YInAl3 in I-4m2 / ML-DFT (r2SCAN) / heat of formation: -0.30 eV atom⁻¹
potassium lanthanum oxide (KLaO2) in I4_1/amd, (101) face, from the bulk band edges / ML-DFT (r2SCAN) / E_vac − E_VBM: 3.65 eV
amorphous Si61B39 oxynitride with 7% N / ML-DFT (r2SCAN) (remark: a learned potential made the glass) / static k value: 3.79
Ag2ZnSnSe2S2 in Fmm2 / ML-r²SCAN and r²SCAN+rVV10 / static k value: 10.9
Y4AlSiO8N in P21/c / ML-DFT (r2SCAN) / static k value: 15.3
1L α-In2Se3 (tetrahedral In down)/Ag(100) interface / ML-r²SCAN+rVV10 / rigid work of separation: 0.56 J/m2
Sc0.8Ta0.2O1.7 gate dielectric on SiGe3 / ML-r²SCAN with hybrid band edges (remark: a learned potential made the glass; this method failed a lab check) / conduction-edge offset (insulator minus the semiconductor): 2.12 eV
SrMn2AsP in I4mm, (112) face, from the bulk band edges / ML-hybrid DFT (HSE06) / E_vac − E_VBM: 4.28 eV